Properties predicted by machine learning

At the ML-DFT-r2SCAN level, Ti₂NiP in P2₁/m shows a ρ_0λ product of 15.8 ×10⁻¹⁶ Ω m².
According to ML-DFT-r2SCAN, La₄Au₃Al in Pmm2 has a ρ_0λ product of 20.9 ×10⁻¹⁶ Ω m².
At the ML-DFT-r2SCAN level, Ta₁₅Pd in Pm3̄m shows a ρ_0λ product of 6.9 ×10⁻¹⁶ Ω m².
At the ML-DFT-r2SCAN level, La10USi4Ge2 in P6/mmm shows a ρ_0λ product of 45.6 ×10⁻¹⁶ Ω m².
At the ML-DFT-r2SCAN level, GaSi₅Ni₁₄S in P4₂/mnm shows a ρ_0λ product of 21.0 ×10⁻¹⁶ Ω m².
At the ML-DFT-r2SCAN level, Y₂ZnIn₅ in Pbam shows a ρ_0λ product of 16.3 ×10⁻¹⁶ Ω m².
According to ML-DFT-r2SCAN, LaCa₄ in I4/m has a ρ_0λ product of 33.8 ×10⁻¹⁶ Ω m².
At the ML-DFT-r2SCAN level, La₃Ni₁₉B₁₀ in Pmc2₁ shows a ρ_0λ product of 26.8 ×10⁻¹⁶ Ω m².
At the ML-DFT-r2SCAN level, ordered Nb₄FeSb₁.₅As₀.₅Au₃ in Cmmm shows a ρ_0λ product of 26.1 ×10⁻¹⁶ Ω m².
According to ML-DFT-r2SCAN, Na₂PtIn in F4̄3m has a ρ_0λ product of 11.6 ×10⁻¹⁶ Ω m².
At the ML-DFT-r2SCAN level, AuFeIr₄Al₂ in P4/mmm shows a ρ_0λ product of 16.9 ×10⁻¹⁶ Ω m².
According to ML-r2SCAN+rVV10, La4SnTe2O in Imma has a ρ_0λ product of 34.0 ×10⁻¹⁶ Ω m².
At the ML-r2SCAN+rVV10 level, Hf8SiBi5 in I-4 shows a ρ_0λ product of 31.6 ×10⁻¹⁶ Ω m².
At the ML-DFT-r2SCAN level, MgMn₂B₆ in Immm shows a ρ_0λ product of 23.9 ×10⁻¹⁶ Ω m².
At the ML-DFT-r2SCAN level, Sr3CdGa3SiAu2 in Cm shows a ρ_0λ product of 23.7 ×10⁻¹⁶ Ω m².
According to ML-DFT-r2SCAN, Mg₃Zn₄Al₇ in C2/m has a ρ_0λ product of 13.3 ×10⁻¹⁶ Ω m².